# Values estimated by a neural network for known or invented materials

Formula; Space group; Theory; Total (electronic + ionic) dielectric constant
orthorhombic CuBa2O3; #70; ML-DFT-r2SCAN; 17.8